Within ML-r2SCAN+rVV10, amorphous B34Si34Ti32 oxynitride with 17% N (remark: a learned potential made the glass) is found to have an E of 79 GPa.
the monolayer BiOI/Ti3C2Cl2 interface was studied in ML-r2SCAN+rVV10 with HSE06 band edges (remark: this method failed a lab check), where its φ_Bn equals -0.11 eV.
SrGd5S6 (strontium gadolinium sulfide) (space group C2/m) was studied in ML-r2SCAN+rVV10, where its compression modulus equals 90 GPa.
The (101) surface of Ti4GeZn7 (space group I212121) was studied in ML-DFT (r2SCAN), where its surface energy equals 1.63 J/m2.
Within ML-DFT (r2SCAN), SrMg2Ga2N4 (strontium magnesium gallium nitride) (space group P31m) is found to have a predicted E_gap of 1.61 eV.
non-crystalline germanium strontium oxide (Ge0.64Sr0.36O1.64) was studied in an ML model of a learned potential, where its mass density (ρ) equals 3.96 g/cm³.
Within ML-r2SCAN+rVV10, AgMgBeAlS4 (space group I-4) is found to have a formation energy from the elements of -1.15 eV atom⁻¹.
A neutral nickel monovacancy (VNi) in Ti-Ni compound TiNi4 (space group I4/m) (Ni-rich regime) was studied in ML-DFT (r2SCAN), where its formation energy equals 1.54 eV.
Within ML-r2SCAN+rVV10 with HSE06 band edges, a cubic K(100) contact to hexagonal CaAgAs(10-10) (remark: this method failed a lab check) is found to have a φ_Bn of 0.05 eV.
Cr2TcBSb (space group P3m1) was studied in ML-DFT (r2SCAN), where its plasma energy equals 2.30 eV.
the junction between β-Al0.5In0.5GaO3 and β-Al0.25Ga1.75O3, coherently strained to (−201)-oriented β-Al1.25Ga0.75O3 was studied in an ML model of a dielectric-dependent hybrid + SOC (remark: this method failed a lab check), where its conduction band offset E_c(β-Al0.25Ga1.75O3) − E_c(β-Al0.5In0.5GaO3) equals 0.23 eV.
Within ML-DFT (r2SCAN), the Ru-Zn-Ga compound Ru2Zn6Ga (space group P3m1) is found to have a compression modulus of 147 GPa.